ML-r2SCAN with HSE06 band edges predicts that P-site Te (Te$_\text{P}$) in BP in F$\bar{4}$3m (under the most favorable growth conditions for the defect) (remark: further charges may be stable) has a defect formation energy at mid-gap of 2.37 eV.